tetragonal Ta9V3CrIr3Se24 (I-4m2, No. 119); ML-HSE; estimated E_gap: 0.03 eV
melt-quenched amorphous (ZrO2)0.94(TiO2)0.06; ML-r²SCAN+rVV10 (remark: a learned potential made the glass); E: 140 GPa